These calculated values have been blurred a little, so none is exact

{"compound": "diamond cubic silicon", "system": "carbon–gold defect pair (C(i)–Au(Si))", "method": "approximate hybrid DFT (HSE06)", "remark": "Au_Si–C_i can rearrange into a lower defect", "E_bind (> 0 is attractive) for (Au(Si)-C(i))⁰ formed from Au(Si)⁰ + C(i)⁰ [eV]": 1.62}
{"compound": "β-silicon nitride", "system": "silicon–oxygen defect pair (Si(N)–O(N))", "method": "approximate hybrid DFT (HSE06)", "E_bind (> 0 is attractive) for EF = Ev + Eg/2 [eV]": 0.4}
{"compound": "wurtzite gallium nitride", "space_group": "P6_3mc, hexagonal", "system": "tin–fluorine defect pair (Sn(Ga)–F(N))", "method": "approximate hybrid DFT (HSE06)", "E_bind (> 0 is attractive) for p-type limit, EF = Ev [eV]": -0.93}
{"compound": "argutite (germanium dioxide)", "system": "antimony–fluorine defect pair (Sb(Ge)–F(O))", "method": "approximate hybrid DFT (HSE06)", "E_bind (> 0 is attractive) for (F(O)-Sb(Ge))²⁺ formed from F(O)¹⁺ + Sb(Ge)¹⁺ [eV]": -0.5}
{"compound": "monoclinic HfO2", "space_group": "P21/c", "system": "C on O's site next to interstitial Cu", "method": "approximate hybrid DFT (HSE06)", "remark": "a level of C_O–Cu_i may be missing", "E_bind (> 0 is attractive) for (C(O)-Cu(i))⁰ formed from C(O)¹⁻ + Cu(i)¹⁺ [eV]": 1.35}
{"compound": "4H-SiC", "space_group": "P63mc", "system": "Cl on C's site next to P on C's site", "method": "approximate hybrid DFT (HSE06)", "E_bind (> 0 is attractive) for EF = Ev + Eg/2 [eV]": -1.18}
{"compound": "beta-gallium oxide", "system": "nitrogen–lithium defect pair (N(O)–Li(Ga))", "method": "approximate hybrid DFT (HSE06)", "E_bind (> 0 is attractive) for (Li(Ga)-N(O))³⁺ formed from Li(Ga)¹⁺ + N(O)²⁺ [eV]": 3.92}
{"compound": "BN", "space_group": "F-43m", "system": "O on N's site next to a vacancy of N", "method": "approximate hybrid DFT (HSE06)", "remark": "O_N–v_N can rearrange into a lower defect; v_N can rearrange into a lower defect", "E_bind (> 0 is attractive) for (O(N)-V(N))²⁺ formed from O(N)¹⁺ + V(N)¹⁺ [eV]": -1.2}